amorphous In53Si24Hf12Co11 oxide / ML-r²SCAN (remark: a learned potential made the glass) / static dielectric constant 13
non-crystalline In₂O₃-SnO₂-Al₂O₃ (27.6 mol% SnO₂ and 9.5 mol% Al₂O₃, balance In₂O₃) / ML-r²SCAN (remark: a learned potential made the glass) / static dielectric constant 15
amorphous Si72Sc16Ge12 oxide / ML-r²SCAN (remark: a learned potential made the glass) / static dielectric constant 5.3
non-crystalline Se₅₆Ge₂₉S₁₅ / ML-r²SCAN (remark: a learned potential made the glass) / static dielectric constant 7.2
non-crystalline Ta₂O₅-SiO₂-TiO₂-HfO₂ (35.9 mol% SiO₂, 16.6 mol% TiO₂ and 9.7 mol% HfO₂, balance Ta₂O₅) / ML-r²SCAN (remark: a learned potential made the glass) / static dielectric constant 13
non-crystalline SiO₂-ZnO-WO₃-SnO₂ (28 mol% ZnO, 21 mol% WO₃ and 16 mol% SnO₂, balance SiO₂) / ML-r²SCAN (remark: a learned potential made the glass) / static dielectric constant 9
glassy Hf-Si-Ga-O-N (cation ratio Hf:Si:Ga = 76:13:11, N/(N+O) = 0.5) / ML-r²SCAN (remark: a learned potential made the glass) / static dielectric constant 21
non-crystalline Al₀.₃₂Sr₀.₃Hf₀.₂₁Si₀.₁₇O₁.₁₄N₀.₂₇ / ML-r²SCAN (remark: a learned potential made the glass) / static dielectric constant 12
non-crystalline La₂O₃-HfO₂-PbO-SiO₂ (29.8 mol% PbO, 24.2 mol% La₂O₃ and 8.7 mol% SiO₂, balance HfO₂) / ML-r²SCAN (remark: a learned potential made the glass) / static dielectric constant 21
non-crystalline Ge₇₂Se₁₅Te₈Ag₅ / ML-r²SCAN (remark: a learned potential made the glass) / static dielectric constant 26
amorphous Ti60Ir28Si12 oxide / ML-r²SCAN (remark: a learned potential made the glass) / static dielectric constant 20
non-crystalline Ga₂O₃-SiO₂ (49.3 mol% Ga₂O₃, balance SiO₂) / ML-r²SCAN (remark: a learned potential made the glass) / static dielectric constant 8
non-crystalline Ni₄₈H₄₃N₉ (2.211 g/cc) / ML-r²SCAN (remark: a learned potential made the glass) / static dielectric constant 14
non-crystalline Se₆₅As₂₈S₇ / ML-r²SCAN (remark: a learned potential made the glass) / static dielectric constant 10
non-crystalline SrO-doped Al₂O₃ (24.6 mol% SrO) / ML-r²SCAN (remark: a learned potential made the glass) / static dielectric constant 9
non-crystalline Al₂O₃-Y₂O₃ (32 mol% Y₂O₃, balance Al₂O₃) / ML-r²SCAN (remark: a learned potential made the glass) / static dielectric constant 12
amorphous Sb33As27Se40 / ML-r²SCAN (remark: a learned potential made the glass) / static dielectric constant 25
non-crystalline SiO₂-ZrO₂ (37 mol% ZrO₂, balance SiO₂) / ML-r²SCAN (remark: a learned potential made the glass) / static dielectric constant 8
non-crystalline ZrO₂-Nb₂O₅ (31.6 mol% Nb₂O₅, balance ZrO₂) / ML-r²SCAN (remark: a learned potential made the glass) / static dielectric constant 23
amorphous Zr33La27Si24Hf16 oxide / ML-r²SCAN (remark: a learned potential made the glass) / static dielectric constant 18
non-crystalline Se₄₆Sb₃₀In₁₉Te₅ / ML-r²SCAN (remark: a learned potential made the glass) / static dielectric constant 33
amorphous Ti44Ta37Bi19 oxide / ML-r²SCAN (remark: a learned potential made the glass) / static dielectric constant 26
amorphous Al71Si22C7 oxynitride with 44% N / ML-r²SCAN (remark: a learned potential made the glass) / static dielectric constant 9
amorphous Sn40Zn28Al22Zr10 oxide / ML-r²SCAN (remark: a learned potential made the glass) / static dielectric constant 14